Neural-network predictions for real and hypothetical materials (not first-principles results):

non-crystalline SnGeSbS (atomic ratio Sn:Ge:Sb:S = 13:24:30:33) was studied in ML-r²SCAN+rVV10 (remark: a learned potential made the glass), where its E-modulus equals 34.3 GPa.
Within ML-r²SCAN+rVV10, non-crystalline LaSb (remark: a learned potential made the glass) is found to have an E-modulus of 48.0 GPa.
a-CoTaZrB (atomic ratio Co:Ta:Zr:B = 31:29:22:18) was studied in ML-r2SCAN meta-GGA (remark: a learned potential made the glass; the modulus is about 15% above a fully relaxed glass's), where its E-modulus equals 143 GPa.
non-crystalline Ta13.4Ge9.6In5.1Sn3.8O68.1 was studied in ML-r²SCAN+rVV10 (remark: a learned potential made the glass), where its E-modulus equals 87 GPa.